Within ML-r2SCAN+rVV10, amorphous Al0.6Si0.2Na0.2O1.4 (remark: a learned potential made the glass) is found to have an average bond length of 1.919 Å.